Surrogate-model predictions

## cubic RbF(100) on a tetragonal SnO(001) substrate
ML-r2SCAN+rVV10 results
work of separation: 0.17 J/m²

## orthorhombic MoGe2(001) on a hexagonal CdS(10-10) substrate
ML-r2SCAN+rVV10 results
remark: this method failed a lab check: work of separation
work of separation: 1.19 J/m²

## tetragonal HfH2(101) on an orthorhombic AlInN2(010) [wurtzite (10-10)] substrate
ML-r2SCAN+rVV10 results
remark: this method failed a lab check: work of separation
work of separation: 2.73 J/m²

## Fm-3m Rb2PtCl6(111) on P21/m V2O5(001)
ML-r2SCAN+rVV10 results
work of separation: 0.18 J/m²

## L12 ThRh3(100) on a TiSi2(010) (Fddd) substrate
ML-r2SCAN+rVV10 results
work of separation: 5.08 J/m²

## orthorhombic YSi(010) on a tetragonal PbClF(001) substrate
ML-r2SCAN+rVV10 results
remark: this method failed a lab check: work of separation
work of separation: 0.93 J/m²

## cubic Co2MnSi(110) on a monoclinic TiS3(10-1) substrate
ML-r2SCAN+rVV10 results
remark: this method failed a lab check: work of separation
work of separation: 1.8 J/m²

## Imm2 Cu2GeTe3(010) on Cmcm YSi(111)
ML-r2SCAN+rVV10 results
work of separation: 1.31 J/m²

## cubic SrMg(100) on a hexagonal Pt2B(0001) substrate
ML-r2SCAN+rVV10 results
work of separation: 3.13 J/m²

## cubic Nb3Ge(111) on a rhombohedral KLaS2(0001) substrate
ML-r2SCAN+rVV10 results
remark: this method failed a lab check: work of separation
work of separation: 0.43 J/m²

## Cmcm ZrGe2(010) on P-43m Cu3TaSe4(110)
ML-r2SCAN+rVV10 results
remark: this method failed a lab check: work of separation
work of separation: 1.01 J/m²

## Fm-3m Ag(110) on Pm-3m MgAg(110)
ML-r2SCAN+rVV10 results
work of separation: 2.05 J/m²

## P6422 TaSi2(0001) on P63/mmc Tm(0001)
ML-r2SCAN+rVV10 results
work of separation: 3.55 J/m²

## Fm-3m LaS(100) on Fdd2 Sr3P4(010)
ML-r2SCAN+rVV10 results
remark: this method failed a lab check: work of separation
work of separation: 0.73 J/m²

## cubic LaSn3(100) on a hexagonal Ti(0001) substrate
ML-r2SCAN+rVV10 results
work of separation: 2.98 J/m²

## orthorhombic PbO(100) on a monoclinic Te2O5(001) substrate
ML-r2SCAN+rVV10 results
work of separation: 0.32 J/m²

## cubic Ba3SnO(100) on a hexagonal Re(10-10) substrate
ML-r2SCAN+rVV10 results
work of separation: 2.11 J/m²

## hexagonal MnAs(10-10) on an inverse perovskite Ti3AlN(100) substrate
ML-r2SCAN+rVV10 results
work of separation: 2.3 J/m²

## tetragonal TaAs(101) on an orthorhombic Nb3B4(001) substrate
ML-r2SCAN+rVV10 results
work of separation: 3.73 J/m²

## hexagonal Sr(10-10) on a delafossite PtCoO2(0001) substrate
ML-r2SCAN+rVV10 results
work of separation: 4.57 J/m²

## cubic ZrMo2(111) on a hexagonal Ta2GaC(0001) substrate
ML-r2SCAN+rVV10 results
work of separation: 6.23 J/m²

## Im-3m W(111) on Pm-3m YMg(111)
ML-r2SCAN+rVV10 results
work of separation: 3.49 J/m²

## Pm-3m PdCu3(110) on Pmc21 InGaN2(010) [wurtzite (10-10)]
ML-r2SCAN+rVV10 results
remark: this method failed a lab check: work of separation
work of separation: 2.34 J/m²

## CsCl-type TbMg(111) on a TiO2(101) (P42/mnm) substrate
ML-r2SCAN+rVV10 results
remark: this method failed a lab check: work of separation
work of separation: 3.02 J/m²

## orthorhombic CaAg(010) on a rhombohedral SrZrN2(10-14) substrate
ML-r2SCAN+rVV10 results
remark: this method failed a lab check: work of separation
work of separation: 0.71 J/m²

## orthorhombic ZnAs(100) on a rhombohedral LaAlO3(10-14) substrate
ML-r2SCAN+rVV10 results
work of separation: 0.72 J/m²

## tetragonal BiOBr(001) on a tetragonal Cu2CdSnS4(001) substrate
ML-r2SCAN+rVV10 results
work of separation: 0.35 J/m²

## interface between Al3Sc(111) and rock salt-type TaC(110)
ML-r2SCAN+rVV10 results
remark: this method has passed no lab check, and failed one on pairs that react
work of separation: 3.65 J/m²

## cubic PmPo(100) on a TaN(11-20) (P-62m) substrate
ML-r2SCAN+rVV10 results
work of separation: 1.79 J/m²

## P63/mmc La(0001) on Fm-3m LiBr(100)
ML-r2SCAN+rVV10 results
remark: this method failed a lab check: work of separation
work of separation: 0.44 J/m²

## cubic Li2S(111) on a trigonal SrMg2N2(0001) substrate
ML-r2SCAN+rVV10 results
work of separation: 0.64 J/m²

## cubic LaS(100) on a tetragonal Ni3P(110) substrate
ML-r2SCAN+rVV10 results
work of separation: 1.99 J/m²